compound	symmetry	system	theory	result
Ca3Zn2Cd4Sb2P4	P2_1	evaluated at temperature T = 300 K	ML-r2SCAN+rVV10	monoisotopic lattice thermal conductivity 1.39 W/(m K)
Ca10Ta3Sb3S12O12	P2	at 300 K	ML-r2SCAN meta-GGA	monoisotopic lattice thermal conductivity 1.38 W/(m K)
YB3O6	Ibam	temperature: 300	ML-r2SCAN meta-GGA	average lattice thermal conductivity κL at 300 K without isotope scattering (Boltzmann transport equation, r2SCAN) 6.8 W/(m K)
Sr5Ca5Bi4O20	Cmm2	evaluated at temperature T = 300 K	ML-r2SCAN meta-GGA	monoisotopic lattice thermal conductivity 1.85 W/(m K)
Ga3AlP4	I-42m	at 300 K	ML-r2SCAN meta-GGA	monoisotopic lattice thermal conductivity 58 W/(m K)
CaAl2GeN4	Pmn2_1	evaluated at temperature T = 300 K	ML-r2SCAN meta-GGA	monoisotopic lattice thermal conductivity 31.1 W/(m K)
K16Mo7O29	Pm	evaluated at temperature T = 300 K	ML-r2SCAN meta-GGA	monoisotopic lattice thermal conductivity 0.48 W/(m K)
VAsO3	R-3c	at 300 K	ML-r2SCAN+U	monoisotopic lattice thermal conductivity 8.3 W/(m K)
GaAlSi2Se2	P-3m1	temperature: 300	ML-r2SCAN+D4	average lattice thermal conductivity κL at 300 K without isotope scattering (Boltzmann transport equation, r2SCAN) 23.6 W/(m K)
Sc2OsSi	F-43m	temperature: 300	ML-r2SCAN+rVV10	average lattice thermal conductivity κL at 300 K without isotope scattering (Boltzmann transport equation, r2SCAN) 3.5 W/(m K)
Sr2Pt3PbI18	P-1	temperature: 300	ML-r2SCAN+rVV10	average lattice thermal conductivity κL at 300 K without isotope scattering (Boltzmann transport equation, r2SCAN) 0.275 W/(m K)
TeMoP4O14	P-1	evaluated at temperature T = 300 K	ML-r2SCAN meta-GGA	monoisotopic lattice thermal conductivity 2.40 W/(m K)